Approximate values from a learned model for real and hypothetical materials (not first-principles results)

[ML-HSE06] a-Se87Si13 (remark: a learned potential made the glass): predicted Eg (without band tails) = 2.41 eV
[ML-HSE06] a-S50Te43Ge7 (remark: a learned potential made the glass): predicted Eg (without band tails) = 1.61 eV
[ML-r²SCAN] amorphous Sb55Al36La9 oxynitride with 36% N (remark: a learned potential made the glass): predicted energy gap including band tails = 2.16 eV
[ML-HSE06] amorphous SrO/Y2O3/La2O3-doped SiO2 (11.6 mol% SrO, 3.7 mol% Y2O3 and 2.1 mol% La2O3) (remark: a learned potential made the glass): predicted energy gap including band tails = 5.71 eV
[ML-HSE06] amorphous Si93Y7 oxide (remark: a learned potential made the glass): predicted energy gap including band tails = 6.26 eV
[ML-r²SCAN] amorphous Ta2O5/Y2O3-doped SiO2 (5.9 mol% Ta2O5 and 1.6 mol% Y2O3) (remark: a learned potential made the glass): predicted energy gap including band tails = 4.43 eV
[ML-HSE06] amorphous Ge30Si70 (remark: a learned potential made the glass): predicted Eg (without band tails) = 1.96 eV
[ML-r²SCAN] a-Ta2O5-SiO2-Al2O3 (molar ratio 35.4:61.1:3.5) (remark: a learned potential made the glass): predicted energy gap including band tails = 3.86 eV
[ML-r²SCAN] amorphous Y19.1Si18.4O56.9N5.6 (remark: a learned potential made the glass): predicted energy gap including band tails = 4.03 eV
[ML-r²SCAN] amorphous S58Mg42 oxynitride with 40% N (remark: a learned potential made the glass): predicted energy gap including band tails = 3.11 eV
[ML-r²SCAN] amorphous Al58Ti35Si7 oxide (remark: a learned potential made the glass): predicted energy gap including band tails = 3.08 eV
[ML-r²SCAN+D3] a-Se65Sb22Si13 (remark: a learned potential made the glass): predicted Eg (without band tails) = 1.76 eV
[ML-r²SCAN] a-GeO2-SrO (molar ratio 68:32) (remark: a learned potential made the glass): predicted energy gap including band tails = 3.54 eV
[ML-HSE06] a-S47Ga45Se8 (remark: a learned potential made the glass): predicted Eg (without band tails) = 3.00 eV
[ML-r²SCAN] amorphous Si56Al29La15 oxide (remark: a learned potential made the glass): predicted energy gap including band tails = 4.33 eV
[ML-HSE06] a-Ga39Sb30Te13S13Si5 (remark: a learned potential made the glass): predicted Eg (without band tails) = 1.59 eV
[ML-HSE06] a-Se69Sb17Ga14 (remark: a learned potential made the glass): predicted Eg (without band tails) = 1.63 eV
[ML-HSE06] amorphous Si78Ta16Al6 oxynitride with 35% N (remark: a learned potential made the glass): predicted energy gap including band tails = 3.42 eV
[ML-r²SCAN+D3] a-Se77Si23 (remark: a learned potential made the glass): predicted Eg (without band tails) = 2.04 eV
[ML-r²SCAN] amorphous Si37Sr33Ta30 oxide (remark: a learned potential made the glass): predicted energy gap including band tails = 4.06 eV
[ML-HSE06] amorphous Ge55Sb20Se25 (remark: a learned potential made the glass): predicted Eg (without band tails) = 1.41 eV
[ML-r²SCAN] a-SiO2-Y2O3-MgO (molar ratio 63:23.5:13.6) (remark: a learned potential made the glass): predicted energy gap including band tails = 4.61 eV
[ML-HSE06] a-TiO2-TeO2-Al2O3 (molar ratio 60.1:30.6:9.3) (remark: a learned potential made the glass): predicted energy gap including band tails = 3.63 eV
[ML-r²SCAN] a-La2O3-SiO2-Y2O3-MgO (molar ratio 27.7:44:14.2:14.2) (remark: a learned potential made the glass): predicted energy gap including band tails = 4.38 eV
[ML-r²SCAN] a-MgO-Al2O3-Sc2O3-SiO2 (molar ratio 59.1:14.5:11.3:15.1) (remark: a learned potential made the glass): predicted energy gap including band tails = 4.00 eV
[ML-HSE06] a-As53S37Se10 (remark: a learned potential made the glass): predicted Eg (without band tails) = 2.29 eV
[ML-HSE06] a-Si0.96Al0.04O1.64N0.22 (remark: a learned potential made the glass): predicted energy gap including band tails = 5.26 eV
[ML-r²SCAN+D3] a-Se75Ge13Sb12 (remark: a learned potential made the glass): predicted Eg (without band tails) = 1.50 eV
[ML-r²SCAN] amorphous Si78La22 oxide (remark: a learned potential made the glass): predicted energy gap including band tails = 4.52 eV
[ML-r²SCAN] amorphous Al66Ta22Si7Sr5 oxide (remark: a learned potential made the glass): predicted energy gap including band tails = 3.98 eV
[ML-HSE06] amorphous Si44La33Ti23 oxide (remark: a learned potential made the glass): predicted energy gap including band tails = 4.81 eV
[ML-r²SCAN+D3] a-S87Si8Sb5 (remark: a learned potential made the glass): predicted Eg (without band tails) = 2.27 eV